Learned estimates of DFT results for possibly hypothetical materials (not simulated directly).

- LiI (100) [Fm-3m]/AlGaAs2 (100) [P-4m2] [zincblende (110)] interface: ML-r2SCAN+rVV10 with HSE06 band edges barrier height for electrons going from AlGaAs2 to LiI 1.59 eV
- C2/m MgV2O6(001) on R-3m RbLuO2(0001): ML-r2SCAN+rVV10 with HSE06 band edges barrier height for electrons going from RbLuO2 to MgV2O6 -4.05 eV
- P42/mnm ZnF2(101) on P-43m Cu3VS4(110): ML-r2SCAN+rVV10 with HSE06 band edges barrier height for electrons going from Cu3VS4 to ZnF2 0.25 eV
- PbZrO3 (001) [Pbam]/Sc3TaO7 (010) [C2221] interface: ML-r2SCAN+rVV10 with HSE06 band edges barrier height for electrons going from Sc3TaO7 to PbZrO3 -1.02 eV
- P21/c Mg3P2O8(011) on P42/mnm Bi2MgO6(101): ML-r2SCAN+rVV10 with HSE06 band edges barrier height for electrons going from Bi2MgO6 to Mg3P2O8 5.45 eV
- CdP2 (100) [Pna21]/InGaP2 (100) [P-4m2] [zincblende (110)] interface: ML-r2SCAN+rVV10 with HSE06 band edges barrier height for electrons going from InGaP2 to CdP2 0.18 eV
- CdZnTe2 (100) [P-4m2] [zincblende (110)]/AlAs (111)B [F-43m] interface: ML-r2SCAN+rVV10 with HSE06 band edges barrier height for electrons going from AlAs to CdZnTe2 -0.24 eV
- ThOS (001) [P4/nmm]/6H SiC (10-10) interface: ML-r2SCAN+rVV10 with HSE06 band edges barrier height for electrons going from SiC to ThOS -1.54 eV
- SrBi2Ta2O9 (100) [Cmc21]/Cu3TaSe4 (110) [P-43m] interface: ML-r2SCAN+rVV10 with HSE06 band edges barrier height for electrons going from Cu3TaSe4 to SrBi2Ta2O9 -1.20 eV
- SnSe (100) [Pnma]/CuInSe2 (101) [I-42d] interface: ML-r2SCAN+rVV10 with HSE06 band edges barrier height for electrons going from CuInSe2 to SnSe 0.62 eV
- Fd-3m Si(111) on Fm-3m Rb2PtCl6(111): ML-r2SCAN+rVV10 with HSE06 band edges barrier height for electrons going from Rb2PtCl6 to Si -0.41 eV
- AlGa3N4 (010) [Cm] [wurtzite (11-20)]/Ge (110) [Fd-3m] interface, fit 2: ML-r2SCAN+rVV10 with HSE06 band edges barrier height for electrons going from Ge to AlGa3N4 0.80 eV
- BaZrO3 (110) [Pm-3m]/Ca4P2O (101) [I4/mmm] interface: ML-r2SCAN+rVV10 with HSE06 band edges barrier height for electrons going from Ca4P2O to BaZrO3 -0.59 eV
- PbI2 (0001) [P63mc] [4H polytype]/NiO (100) [Fm-3m] interface: ML-r2SCAN+rVV10 with HSE06 band edges barrier height for electrons going from NiO to PbI2 -3.17 eV
- BaTiO3 (110) [P4mm]/Zn3Mo2O9 (10-2) [P21/m] interface: ML-r2SCAN+rVV10 with HSE06 band edges barrier height for electrons going from Zn3Mo2O9 to BaTiO3 -1.01 eV
- Bi4Ge3O12 (110) [I-43d]/SrZrO3 (001) [Pnma] interface, fit 3: ML-r2SCAN+rVV10 with HSE06 band edges barrier height for electrons going from SrZrO3 to Bi4Ge3O12 -0.58 eV
- R-3m RbYS2(0001) on R-3m RbSmO2(10-14): ML-r2SCAN+rVV10 with HSE06 band edges (remark: 4f levels left out) barrier height for electrons going from RbSmO2 to RbYS2 -0.36 eV
- Y2SiO5 (10-1) [C2/c]/AlSb (110) [F-43m] interface: ML-r2SCAN+rVV10 with HSE06 band edges barrier height for electrons going from AlSb to Y2SiO5 1.12 eV
- Bi2Se3 (0001) [R-3m]/TeO2 (101) [P41212] interface: ML-r2SCAN+rVV10 with HSE06 band edges barrier height for electrons going from TeO2 to Bi2Se3 -2.74 eV
- RbNdSe2 (10-14) [R-3m]/InSb (100) [F-43m] interface: ML-r2SCAN+rVV10 with HSE06 band edges (remark: 4f levels left out) barrier height for electrons going from InSb to RbNdSe2 0.72 eV
- P-3m1 MgO2H2(0001) on R-3m Sb2Te3(0001): ML-r2SCAN+rVV10 with HSE06 band edges barrier height for electrons going from Sb2Te3 to MgO2H2 5.33 eV
- SiO2 (001) [P43212]/LaOBr (001) [P4/nmm] interface: ML-r2SCAN+rVV10 with HSE06 band edges barrier height for electrons going from LaOBr to SiO2 0.86 eV
- CaPtO3 (110) [Cmcm]/HfO2 (110) [Fm-3m] interface, fit 4: ML-r2SCAN+rVV10 with HSE06 band edges barrier height for electrons going from HfO2 to CaPtO3 -1.21 eV
- Cu3TaSe4 (110) [P-43m]/Cu3NbS4 (110) [P-43m] interface: ML-r2SCAN+rVV10 with HSE06 band edges barrier height for electrons going from Cu3NbS4 to Cu3TaSe4 0.11 eV